Properties predicted by machine learning (not simulated directly).

[ML-r²SCAN] rhombohedral MgSc9Ga5Ir3Ru12 in R-3m: elastic constant (C11) = 282 GPa